These calculated values have been blurred a little, so none is exact

We ran approximate HSE06 on one La atom in place of a host Hf atom as a nearest neighbour of a single O vacancy in Hf0.5Zr0.5O2 in hafnia's polar orthorhombic form, with Hf and Zr in alternate (001) planes and found that its binding energy (positive if they attract) (La_Hf(-1) + v_O(+2) → La_Hf–v_O(+1)) is 1.23 eV.
When the N_O-N_O pair in rhombohedral LaAlO3 [R-3c] is calculated with approximate HSE06, the binding energy (attraction positive) for N_O(-1) + N_O(-1) → N_O–N_O(-2) is -0.44 eV.